{"formula": "orthorhombic Zn2La3Si3", "sg": "Cmcm, orthorhombic", "xc": "ML-r²SCAN", "estimated VBM–CBM gap [eV]": 0.00}
{"formula": "LaAc3N4", "sg": "Cm", "case": "N on Ac's site", "xc": "ML-HSE06", "remark": "further charges may be stable", "(0/+) CTL above the VBM [eV]": 0.76}
{"formula": "Ir(001) on B-ended Mo2B(001) (CuAl2 structure)", "xc": "ML-r2SCAN+rVV10", "remark": "this method failed a lab check", "reversible work per unit area to separate the interface into two free surfaces [J m⁻²]": 5.57}
{"formula": "Fe2VGe3", "sg": "P63/mmc", "xc": "ML-r²SCAN", "formation energy per atom [eV atom⁻¹]": -0.02}
{"formula": "cubic bismuth", "sg": "Pm-3n, cubic", "case": "Sc as a dilute alloying solute", "xc": "ML-r²SCAN", "solution energy relative to the elemental solute [eV]": -0.60}
{"formula": "amorphous As14Ge22Te42Se22", "xc": "ML-r2SCAN+rVV10", "remark": "a learned potential made the glass", "ρ [g cm⁻³]": 5.00}
{"formula": "orthorhombic Y2Ca2O5", "sg": "Cmcm, orthorhombic", "case": "(010) surface plane", "xc": "ML-r2SCAN+rVV10", "ionisation energy [eV]": 5.24}
{"formula": "Mn in Cu at 500 K", "xc": "ML-r²SCAN", "free energy of grain boundary segregation [eV]": -0.24}
{"formula": "cubic sodium bromide (100)/trigonal silica(10-11) heterojunction, coincidence cell 3", "xc": "ML-r2SCAN+rVV10 with HSE06 band edges", "barrier height for holes going from the film to the substrate [eV]": 2.24}
{"formula": "amorphous 75SiO2–15.6Ta2O5–9.4Y2O3 (mol%)", "xc": "ML-HSE06", "remark": "a learned potential made the glass", "estimated electronic band gap taking tail states into account [eV]": 5.20}
{"formula": "film of a-Zn0.9Si0.1O1.1 on single-layer molybdenum disulfide", "xc": "ML-r2SCAN with hybrid band edges", "remark": "a learned potential made the glass; this method failed a lab check", "conduction band offset (insulator relative to the semiconductor) [eV]": 0.81}
{"formula": "orthorhombic MgLiSb", "sg": "Fmm2, orthorhombic", "xc": "ML-r2SCAN+rVV10", "shear modulus G [GPa]": 25.1}
{"formula": "triclinic lithium chromium oxide", "sg": "P-1, triclinic", "case": "(2-21) surface plane", "xc": "ML-r2SCAN+U+rVV10", "ionisation energy [eV]": 4.30}
{"formula": "rhombohedral SnMgSe3", "sg": "R-3, rhombohedral", "case": "(10-14) surface plane, from the bulk band edges", "xc": "ML-HSE06", "ionisation energy [eV]": 6.55}
{"formula": "Ba0.5Sr0.5Hf0.25Ti0.75O3/SrSnO3 on KNbO3(001)", "xc": "an ML model of a dielectric-dependent hybrid+SOC", "remark": "this method failed a lab check", "barrier height for electrons going from the first layer to the second layer [eV]": 0.20}
{"formula": "orthorhombic PbAgBr3", "sg": "Cmcm, orthorhombic", "xc": "ML-r2SCAN+rVV10", "effective mass of holes [m0]": 1.25}
{"formula": "rhombohedral bismuth(III) sulfide", "sg": "R-3m, rhombohedral", "case": "sulfur on the bismuth site (S_Bi), under the most favorable growth conditions for the defect", "xc": "ML-r2SCAN+rVV10 with HSE06 band edges", "remark": "further charges may be stable", "ΔH_f (E_F = E_VBM + E_g/2) [eV]": 1.19}
{"formula": "cubic Al3InP4", "sg": "P-43m, cubic", "case": "(100) surface plane", "xc": "ML-BEEF-vdW, on RPBE's structures", "H adsorption energy (BEEF-vdW) [eV]": 0.36}
{"formula": "tetragonal SnHgNi2S4", "sg": "I-42m, tetragonal", "case": "(112) surface plane", "xc": "ML-r2SCAN+rVV10", "surface energy per unit area [J m⁻²]": 0.58}
{"formula": "SiGe(001) contacted by cobalt", "xc": "ML-r2SCAN with HSE06 band edges", "remark": "this method failed a lab check", "n-type SBH [eV]": 0.71}
{"formula": "C3H7ClO4", "sg": "Pna21", "xc": "ML-HSE06", "estimated VBM–CBM gap [eV]": 6.60}
{"formula": "tetragonal Mo7GaAl5Ba4", "sg": "P4/mmm, tetragonal", "xc": "ML-r²SCAN", "Drude plasma frequency [eV]": 2.44}
{"formula": "orthorhombic Co2Sc2YAs5", "sg": "Cmm2, orthorhombic", "xc": "ML-vdW-DF3-opt2", "estimated VBM–CBM gap [eV]": 0.00}
{"formula": "tetragonal Pd5Sc2Si2", "sg": "P4/mmm, tetragonal", "case": "neutral vacancy on the palladium sublattice (V_Pd), palladium chemical potential at its upper limit", "xc": "ML-r²SCAN", "E_form [eV]": 1.76}